Estimated by a model fitted to DFT

[estimated DFT-HSE06] rutile TiO2 in P42/mnm, No. 136, complex formed by a Re dopant on a Ti site and a Ti monovacancy (Re_Ti–V_Ti) (remark: shallow levels aren't counted): E_CBM - E(3+/-) = 2.53 eV
[ML-predicted DFT-HSE06] C in Fd-3m, Ge on C's site next to interstitial Fe: binding energy E_b (Ge_C^{×} + Fe_i^{•} -> (Ge_C-Fe_i)^{•}, isolated defects minus complex) = 0.05 eV